# Surrogate-model predictions for possibly hypothetical materials (not calculations)

ML-r2SCAN+rVV10 predicts that Rb3Hf6SeBr17 (C2/c, monoclinic) has a ΔHf of -1.61 eV/atom. ML-r2SCAN predicts that ytterbium sodium fluoride (YbNaF4) (P-1, triclinic) has a predicted VBM–CBM gap of 1.17 eV. ML-r2SCAN predicts that Ga3Mo/ZrO2, interfacial oxygen 4.5 nm⁻² (remark: a learned potential made the glass; this method failed a lab check) has an effective work function of 4.36 eV. ML-r2SCAN+U gives Ba2PO4 (P21/c, monoclinic) (at 300 K) a κL (isotopically pure) of 0.98 W/(m·K). ML-r2SCAN predicts that amorphous Ni53Pb23Si18Al6 (remark: a learned potential made the glass) has a density of 8.71 g/cm3. ML-r2SCAN with HSE06 band edges gives a film of TiPt3 on 6H-SiC(0001) (remark: this method failed a lab check) a barrier height ΦBn of 1.64 eV. ML-HSE06 + spin-orbit coupling gives the Al0.5625Ga0.4375As0.625Sb0.375/InAs heterojunction grown on GaAs0.875Sb0.125(001) (remark: this method failed a lab check) a conduction band offset of the second layer with respect to the first layer of -1.04 eV. ML-r2SCAN predicts that the (102) surface of Er-Cu-Cd compound Er2CuCd (P4/mmm, tetragonal) has a surface energy σ of 1.16 J/m^2.